Output of a DFT surrogate for materials that may not exist.

When TiSe2/1L InSe is calculated with ML-r²SCAN+rVV10, the unrelaxed work of separation is 0.2 J/m².

When BaCdCrF7 [P21/c] is calculated with ML-HSE06 hybrid DFT, the estimated band gap is 5.6 eV.

When CaNiIrSi2 [I-4m2, no. 119] is calculated with ML-r2SCAN meta-GGA, the formation energy is -0.8 eV per atom.

When La2AuWTe4 [I-42m, no. 121] is calculated with ML-r²SCAN+rVV10, the bulk modulus is 64 GPa.

When a-AlSbSe (atomic ratio Al:Sb:Se = 10:36:54) is calculated with ML-r²SCAN with HSE06's shift (remark: a learned potential made the glass; this method failed a lab check), the estimated Tauc gap is 1.2 eV.

When the cobalt–nickel anti-site defect pair in NiCo2S4 [Fd-3m, no. 227] (charge: 0) is calculated with ML-r2SCAN meta-GGA, the energy to exchange two nearby atoms is 0.2 eV.

We ran ML-PBEsol + SOC on Sr4Mg3 [I4/mmm, no. 139] and found that its phonon-limited resistivity at 300 K is 28 μΩ cm.

When GaAlSnTe5 [Cm, no. 8] is calculated with ML-r2SCAN meta-GGA, the formation energy is -0.3 eV per atom.

When a-Al–Y–O–N (26.4 at.% Al, 17.6 at.% Y, 36.4 at.% O and 19.6 at.% N) is calculated with ML-r²SCAN with HSE06's shift (remark: a learned potential made the glass; this method failed a lab check), the estimated Tauc gap is 4.1 eV.

When the (101) surface of Ca4W [I41/amd] is calculated with ML-DFT-LDA, the surface energy is 0.6 J/m².

We ran ML-r2SCAN meta-GGA on the (1 0 -1) face of Hf2PtSi2 [C2/m, no. 12] and found that its surface energy is 2.0 J/m².

We ran ML-r²SCAN+rVV10 on the (1 0 -1) face of Sn3AsSe6 [P2_1/m, no. 11] and found that its work function is 5.0 eV.

When Ca5As2O8 [Pmn21] is calculated with ML-HSE06 hybrid DFT, the estimated band gap is 4.1 eV.

When Si on V's site in TaVO5 [P21/c] is calculated with ML-DD-RSH-CAM (remark: further charges may be stable), the transition level above valence band (+1/0) is 1.1 eV.

When the YCI bilayer is calculated with ML-r²SCAN+rVV10 (remark: this method failed a lab check), the work of separation is 0.24 J/m².

We ran ML-r2SCAN meta-GGA on Sc3AuMn5 [P-62m, no. 189] and found that its shear modulus is 55 GPa.

We ran ML-r²SCAN+rVV10 on a neutral vacant Zn site in Mg5Zn2NiTe8 [Imm2, no. 44] (at the Zn-rich extreme) and found that its formation energy is 2.2 eV.

We ran ML-r²SCAN+rVV10 with HSE06 band edges on cubic CeO2(110) grown on cubic KCl(110) and found that its valence offset (film less substrate) is 0.5 eV.

We ran ML-r2SCAN meta-GGA on In2H4Te [R-3m, no. 166] and found that its electron effective mass is 0.25 electron masses.

We ran ML-r2SCAN meta-GGA on Pd3Au2Zn2 [C2/m, no. 12] and found that its bulk modulus is 154 GPa.

We ran ML-r2SCAN meta-GGA on TiSnSiO5 [C2/c, no. 15] and found that its electronic permittivity is 5.4.

When the (100) surface of Ta2SeO8 [P21/c] is calculated with ML-r2SCAN meta-GGA, the ionization energy is 8.3 eV.

When the bcc Mo(111)/tetragonal CuGaSe2(110) interface is calculated with ML-r²SCAN+rVV10 with HSE06 band edges (remark: this method failed a lab check), the electron barrier is 0.4 eV.

When Ca vacancy hopping in Ca2ZnAs2 [Cmc2_1, no. 36] (ion charge: 2, path: the easiest) is calculated with ML-r²SCAN on a learned potential's paths, the migration barrier is 1.0 eV.

We ran ML-HSE06 hybrid DFT on Sr2ZnWO6 [P1, no. 1] and found that its electronic permittivity is 4.1.

We ran ML-r2SCAN meta-GGA on a neutral vacant Ti site in Ti2OSb2 [P1, no. 1] (at the Ti-rich extreme) and found that its formation energy is 2.4 eV.

When an amorphous SiO2/HfO2 gate stack with 3.6×10¹⁴ cations/cm² in its 50% Ta–50% Zr oxide dipole layer is calculated with ML-r2SCAN meta-GGA (remark: a learned potential made the glass; this method failed a lab check; the HfO2 is largely crystalline), the threshold shift is -0.12 V.

When BaTiO3/Sr0.5Pb0.5HfO3 on SrZr0.25Sn0.75O3(001) is calculated with an ML model of a dielectric-dependent hybrid + SOC (remark: this method failed a lab check), the hole barrier from the first layer into the second is -0.5 eV.

When Be18H16Br2N4 [P2_1/c, no. 14] is calculated with ML-r²SCAN+rVV10, the hole mass is 2.7 m_e.

When orthorhombic CaTiO3(010) grown on MgGa2O4(110) (Fd-3m) is calculated with ML-r²SCAN+rVV10 (remark: this method failed a lab check), the work of separation is 1.8 J/m².

We ran ML-HSE06 + SOC on In0.4375Ga0.5625As0.75P0.25/Al0.5625Ga0.4375Sb on InAs(001) (remark: this method failed a lab check) and found that its hole barrier from the first layer into the second is -0.2 eV.

We ran ML-PBEsol + SOC on CaPd3Sn [Cmcm, no. 63] and found that its phonon-limited resistivity at 300 K is 19 μΩ cm.